Estimates, from a fitted model

In contrast, In2Si2PbO8 has an ML-estimated bulk modulus B of 113 GPa.
In contrast, LaMn₀.₄₈Ga₀.₅₂O₃ has an ML-estimated bulk modulus B of 149 GPa.
In contrast, ErAgS₂ (R3m) has an ML-estimated bulk modulus B of 78 GPa.
In contrast, RuSb₃ has an ML-estimated bulk modulus B of 107 GPa.
In contrast, AlBe₅ has an ML-estimated bulk modulus B of 103 GPa.
In contrast, EuPd13 has an ML-estimated bulk modulus B of 137 GPa.
In contrast, Pr₄As₃ has an ML-estimated bulk modulus B of 65 GPa.